Neural-network predictions for materials that may not exist (not first-principles results):

[ML-DFT (r2SCAN)] Hg2P3Cl (C2/c, monoclinic), T = 300 K: isotope-pure lattice thermal conductivity (LTC) = 1.56 W/m·K